## tetragonal Mg2NF (001)/cubic GeTe (100) heterojunction
ML-r2SCAN+rVV10 with HSE06 band edges results
valence band offset ΔEv (positive if lower in GeTe): -2.0 eV

## Cs2Na2La10CdTe18 [P1]
ML-DFT (r2SCAN) results
G: 13 GPa

## SrBiReO6 [P-421m]
ML-DFT (r2SCAN) results
ΔEf: -2.0 eV/atom

## Cd4OF6 [P42/nmc], at a temperature of 300 K
ML-DFT (r2SCAN) results
lattice thermal conductivity κl in the absence of isotopic disorder: 3.2 W/(m·K)